* Si₄IrAl₃ [No. 47]: ML-r2SCAN free-carrier plasma frequency 4.6 eV
* Cu₁₃La [No. 123]: ML-r2SCAN free-carrier plasma frequency 4.7 eV
* CoZnGe [F-43m]: ML-r2SCAN free-carrier plasma frequency 6.4 eV
* ScRhAs [P-62m]: ML-r2SCAN free-carrier plasma frequency 2.9 eV
* ThPdLa₂O₆ [No. 123]: ML-r2SCAN free-carrier plasma frequency 2.4 eV
* Cu₃Ag₉Sb₄Au₈ [No. 140]: ML-r2SCAN free-carrier plasma frequency 4.6 eV
* FeLu₂C₄ [No. 72]: ML-r2SCAN free-carrier plasma frequency 0.8 eV
* BaNbIr2Al [I-4m2]: ML-r2SCAN free-carrier plasma frequency 3.2 eV
* PdNiCaSi [No. 160]: ML-r2SCAN free-carrier plasma frequency 5.9 eV
* Al₃ZnSc₄ [No. 166]: ML-r2SCAN free-carrier plasma frequency 3.4 eV
* TiCu2Ge3Pt2W4 [P-62m]: ML-r2SCAN free-carrier plasma frequency 2.4 eV
* Al₂Pt₂Co₂WTi [No. 115]: ML-r2SCAN free-carrier plasma frequency 2.7 eV
* Ga2Ag3Ru [P4/m]: ML-r2SCAN free-carrier plasma frequency 4.5 eV
* Mn₄TiMg [No. 216]: ML-r2SCAN free-carrier plasma frequency 2.2 eV
* SrTaTe3 [P63/mmc]: ML-r2SCAN+rVV10, from the Fermi surface mean intraband plasma frequency 2.4 eV
* Ca6NiRh2 [P21/c]: ML-r2SCAN free-carrier plasma frequency 2.2 eV
* GaNi₆Mo [No. 123]: ML-r2SCAN free-carrier plasma frequency 2.8 eV
* Ag₂Ga₇Mn₂La₄B₆ [No. 47]: ML-r2SCAN free-carrier plasma frequency 2.3 eV
* Hf₁₁Cu₁₈Si₈Ag₂ [No. 89]: ML-r2SCAN free-carrier plasma frequency 2.5 eV
* CuPt₆Li₂ [No. 162]: ML-r2SCAN free-carrier plasma frequency 5.5 eV
* CuTlFr₂Br₆ [No. 225]: ML-r2SCAN+rVV10 free-carrier plasma frequency 1.6 eV
* W₂InV₂Ta₅ [No. 123]: ML-r2SCAN free-carrier plasma frequency 3.0 eV
* AlZn₆Sc [No. 65]: ML-r2SCAN free-carrier plasma frequency 5.7 eV
* IrPt₂Ge [No. 69]: ML-r2SCAN free-carrier plasma frequency 2.8 eV
* MgVZn9S2O7 [P4mm]: ML-r2SCAN free-carrier plasma frequency 1.2 eV
* Ni₃Cu₃Zn₂Gd₂Sr₄ [No. 129]: ML-r2SCAN free-carrier plasma frequency 2.6 eV
* Fe₂Mg₃Y₄ [No. 10]: ML-r2SCAN free-carrier plasma frequency 2.3 eV
* CaY₄AgSiBi [No. 69]: ML-r2SCAN free-carrier plasma frequency 1.8 eV
* RhOsY₃Pr₃ [No. 44]: ML-r2SCAN free-carrier plasma frequency 2.3 eV
* V₃LaSe₃ [No. 176]: ML-r2SCAN free-carrier plasma frequency 1.3 eV
* Zr3TiOs3Si2 [P-62m]: ML-r2SCAN free-carrier plasma frequency 3.6 eV
* Pt₂Co₇B [No. 63]: ML-r2SCAN free-carrier plasma frequency 4.0 eV